Estimates for ideal, clean interfaces

## P6₃/mmc Mg (0001) deposited on I-42d AgGaSe₂ (110)
surrogate r2SCAN+rVV10 results
remark: this method failed a lab check: work of separation
work of separation: 0.92 J/m²

## Pnnm Pd₂B (110) deposited on I4/mmm Ba₂ZnN₂ (101)
surrogate r2SCAN+rVV10 results
remark: this method failed a lab check: work of separation
work of separation: 1.95 J/m²

## Immm Ti3B4(001) on Pnma NiSi(011)
surrogate r2SCAN+rVV10 results
work of separation: 3.54 J/m²

## F-43m CuI (110) deposited on R-3m LaSb₅O₁₂ (10-14)
surrogate r2SCAN+rVV10 results
work of separation: 0.67 J/m²

## I4/mmm MoSi₂ (001) deposited on P6/mmm YCu₅ (11-21)
surrogate r2SCAN+rVV10 results
work of separation: 3.67 J/m²

## I-42d AgAlSe₂ (101) deposited on P4/mmm K₂PtCl₄ (100)
surrogate r2SCAN+rVV10 results
work of separation: 0.23 J/m²

## Im-3m W (110) deposited on F-43m ScNiBi (110)
surrogate r2SCAN+rVV10 results
remark: this method failed a lab check: work of separation
work of separation: 3.57 J/m²

## Fm-3m Ni (100) deposited on Cmcm ScGe₂ (021)
surrogate r2SCAN+rVV10 results
work of separation: 3.4 J/m²

## P6₃/mmc Mg (10-10) deposited on P4₂/nmc ZrO₂ (101)
surrogate r2SCAN+rVV10 results
remark: this method failed a lab check: work of separation
work of separation: 0.91 J/m²

## Fm-3m Al (110) deposited on I4/mmm ZrAl₃ (101)
surrogate r2SCAN+rVV10 results
work of separation: 2.37 J/m²

## R-3m Ba₂PCl (0001) deposited on P-3m1 Hf₂N₂S (0001)
surrogate r2SCAN+rVV10 results
work of separation: 0.4 J/m²

## Pm-3n Mo₃Ga (111) deposited on Fm-3m Rh (111)
surrogate r2SCAN+rVV10 results
work of separation: 5.2 J/m²

## P6/mmm NbAu₂ (10-11) deposited on R-3c Zr₃O (10-11)
surrogate r2SCAN+rVV10 results
work of separation: 3.42 J/m²

## Pm-3n Nb3Sn(100) on Im-3m Ra(110)
surrogate r2SCAN+rVV10 results
work of separation: 1.55 J/m²

## TiAl (101)–LiGaO₂ (100) interface
surrogate r2SCAN+rVV10 results
remark: this method failed a lab check: a work of adhesion's change between two substrates
work of separation: 2.45 J/m²

## I4/m Ti₅Se₄ (100) deposited on Pm-3m SmRh (110)
surrogate r2SCAN+rVV10 results
work of separation: 1.8 J/m²